Learned estimates of DFT results for real and hypothetical materials (not simulated directly):

| Formula | Method | Remark | Work of adhesion W_ad (at most 2γ_metal) [J m⁻²] |
|---|---|---|---|
| rutile-structured IrO2(101) covered by Cr(110) | ML-r2SCAN+rVV10 | this method failed a lab check | 4.52 |
| GeO2(101) (rutile type) covered by In(101) | ML-r2SCAN+rVV10 | this method failed a lab check | 0.99 |
| ZrO2-ended cubic perovskite-structured BaZrO3(001) covered by Re(0001) | ML-r2SCAN+rVV10 | this method failed a lab check | 1.40 |
| CoAl(110) on Sc2O3(110) (bixbyite structure) | ML-r2SCAN+rVV10 | this method failed a lab check | 1.24 |
| β-YF3-structured YF3(111) covered by Sn(100) | ML-r2SCAN+rVV10 | this method failed a lab check | 0.352 |
| Ta-ended ε-Fe2N-structured Ta2N(10−11) covered by Sn(100) | ML-r2SCAN+rVV10 | this method failed a lab check | 1.19 |
| Cu(001) on ZrSi(111) (FeB structure) | ML-r2SCAN+rVV10 | this method failed a lab check | 3.02 |
| delafossite-structured CuAlO2(01−12) covered by Cr(110) | ML-r2SCAN+rVV10 | this method failed a lab check | 2.08 |
| β-NaFeO2-structured LiGaO2(100) covered by TiN(001) | ML-r2SCAN+rVV10 | this method failed a lab check | 1.96 |
| ThH2-structured Pt2Si(100) covered by Bi(0001) | ML-r2SCAN+rVV10 | this method failed a lab check | 0.63 |
| Ta-ended ε-Fe2N-structured Ta2N(10−11) covered by Rh(111) | ML-r2SCAN+rVV10 | this method failed a lab check | 5.4 |
| γ-LiAlO2-structured LiAlO2(100) covered by Pt(111) | ML-r2SCAN+rVV10 | this method failed a lab check | 0.70 |
| FeSi-structured RhSi(001) covered by Sb(0001) | ML-r2SCAN+rVV10 | this method failed a lab check | 0.59 |
| Cu(001) on LiYF4(101) (scheelite structure) | ML-r2SCAN+rVV10 | this method failed a lab check | 0.480 |
| rock salt-structured VN(110) covered by Ag(001) | ML-r2SCAN+rVV10 | this method failed a lab check | 1.95 |
| rock salt-structured SrO(001) covered by Fe(110) | ML-r2SCAN+rVV10 | this method failed a lab check | 1.05 |